formula & space group & method & remark & result \\
\hline
Ti$_2$MgB$_6$ (0001) & P6/mmm & ML-DFT-r2SCAN & - & surface energy 2.4 J/m² \\
Nb$_2$PbO$_6$ & C2/m & ML-DFT-r2SCAN & - & hole mass 1.2 m_e \\
Mn$_2$SiO$_4$ & R$\bar{3}$ & ML-DFT-HSE06 & - & estimated band gap 3.8 eV \\
amorphous Sr50Si38Mg12 oxynitride with 23% N & - & ML-DFT-r2SCAN & a learned potential made the glass & estimated gap with tail states 2.8 eV \\
Al–Sr–O–N glass (31.4 at.% Al, 16.2 at.% Sr, 30.4 at.% O and 22 at.% N) & - & ML-r2SCAN+rVV10 & a learned potential made the glass & density 3.7 g/cm³ \\
AgPd$_2$MgSc$_4$ & R$\bar{3}$m & ML-DFT-r2SCAN & - & formation energy -0.5 eV per atom \\
Li$_2$K$_2$SiO$_4$ & P$\bar{1}$ & ML-DFT-r2SCAN & - & shear modulus 30 GPa \\
rhombohedral cadmium cyanamide (01$\bar{1}$2)/nickel gallate (100) (Fd$\bar{3}$m) heterojunction & - & ML-r2SCAN+rVV10 with HSE06 band edges & - & valence offset (film less substrate) 1.4 eV \\
Y$_4$TeS$_2$ (130) & Cmcm & ML-r2SCAN+rVV10 & - & surface energy 0.8 J/m² \\
beryllium(0001)/Ca-terminated orthorhombic perovskite-structured calcium zirconate (010) interface & - & ML-r2SCAN+rVV10 & this method failed a lab check & work of separation 1.2 J/m² \\
Te$_{20.2}$Bi$_{7.7}$Nb$_{5.7}$O$_{66.3}$ glass & - & ML-r2SCAN+rVV10 & a learned potential made the glass & formation energy -1.5 eV/atom \\
RbFe2Se3 & Cmcm & ML-r2SCAN+rVV10 and HSE06 & - & static dielectric constant 10 \\
In0.4375Al0.5625As0.75P0.25/Hg0.3125Zn0.6875S on GaAs(110) & - & ML-HSE06 with spin–orbit coupling & this method failed a lab check & hole barrier from the first layer into the second 0.9 eV \\
Ba2Cd2As3 & C2/m & ML-r2SCAN+rVV10 & - & estimated band gap 0.4 eV \\
PtTaCu$_2$ & P4/mmm & ML-DFT-r2SCAN & - & plasma frequency 5.6 eV \\
GaZn$_4$Cu$_5$ & P4/mmm & ML-DFT-r2SCAN & - & formation energy -0.1 eV per atom \\